Machine-learning estimates for known or invented materials (not simulated directly):

ML-r²SCAN gives Rb2ZrCl6 in C2/c a me* of 5.2 m_0.

ML-r2SCAN+rVV10 gives H₃₄C₁₉N₈O₉ in C2 a me* of 11.3 m_0.

ML-r2SCAN+rVV10 gives Zr₂AtOsI₂Cl₄ in P2₁ a me* of 7.3 m_0.

ML-r2SCAN+rVV10 gives Si₇B₂₂H₂₄S₂O₇ in Pc a me* of 3.4 m_0.